Estimated by a model fitted to DFT

- P4_2/nmc ZrO2(100) with an I4/m Ti5Te4(110) overlayer: estimated r²SCAN+rVV10 (remark: this method failed a lab check: work of separation) ideal work of separation 0.98 J/m2
- P6_3/mmc Ti2InN(10-10) with a Fm-3m Pb(110) overlayer: estimated r²SCAN+rVV10 ideal work of separation 1.24 J/m2
- Fm-3m LaSe(100) with a P4/mmm TiAl(101) overlayer: estimated r²SCAN+rVV10 ideal work of separation 1.55 J/m2
- P6_3mc MgTe(10-10) with a P6/mmm ZrB2(10-11) overlayer: estimated r²SCAN+rVV10 (remark: this method failed a lab check: work of separation) ideal work of separation 1.18 J/m2